Rough figures, taken from calculations and perturbed at random.

The approximate HSE06 hybrid DFT value of the binding energy (positive if they attract) (between neutral defects) for B on Si's site next to interstitial O in zinc-blende SiGe (F-43m, an ordered alloy) (remark: B_Si(-1) can rearrange into a lower defect) is -0.24 eV.
Evaluating the shift of the electron barrier for P for Si in plane 2 (site 4, with 4 Si as neighbours) at a contact of amorphous Pt0.50Si0.50 on Si, sample 2 with approximate HSE06 (Ansatz, unrelaxed) gives -0.40 eV.
If approximate HSE06 hybrid DFT is used for O incorporated on the As sublattice at the Al0.25Ga0.75As-on-GaAs(001) interface (1.56×10¹⁴ per cm²), the resulting partition energy (inside Al0.25Ga0.75As less inside GaAs) is -0.39 eV.
For the migration barrier (along [0 0 1]) for diffusion of titanium-site tungsten via titanium vacancies in rutile TiO2 (P42/mnm, doubly negative), the approximate HSE06 hybrid DFT value is 2.5 eV.
Approximate r2SCAN (VASP, relaxed) | Sn for Si in plane 5 (site 1, with 4 Si as neighbours) at a contact of amorphous Ti0.50Si0.50 on Si, sample 1 | segregation energy from the bulk | 0.1 eV
System: the Ga0.25Al0.75Sb/Ga0.125In0.875As heterojunction on Al0.6875Ga0.3125Sb(001); functional: approximate HSE06+SOC; electron barrier from the first layer into the second: -1.49 eV.
We consider Ir Σ11(113) GB + C (interstitial, site 1), for which the approximate r2SCAN (VASP, on a learned potential's structure, mesh ang: 32) segregation energy per defect is about 0.07 eV.
Note that the approximate HSE06 hybrid DFT segregation energy (from the interior of In0.5Al0.5P) for Cd_Al, Cd_Ga or Cd_In at the In0.5Al0.5P/In0.5Ga0.5P(001) interface (1.55×10¹⁴ per cm²) is -0.10 eV.
Going by approximate r2SCAN+rVV10 with HSE06 band edges, the electron barrier from the lower sheet into the upper for the HfSSe/WSe2 vdW heterojunction should be about -1.22 eV.
Approximate r2SCAN+rVV10 with HSE06 band edges electron barrier from the lower sheet into the upper for the W0.75Mo0.25S2/HfS2 vdW heterojunction: about 0.9 eV.
Going by approximate HSE06 hybrid DFT, the binding energy (positive if they attract) (Fermi level at the valence band's top) for a beryllium–carbon defect pair (Be_B–C_B) in hexagonal BN should be 0.34 eV.
In this work, the transition level below conduction band (-2/-3) for Ge on Al's site next to Zr on Al's site in α-Al2O3 (R-3c) (remark: some electrons of Ge_Al–Zr_Al(-3) may be the host's own) at the approximate HSE06 hybrid DFT level is about -0.60 eV.
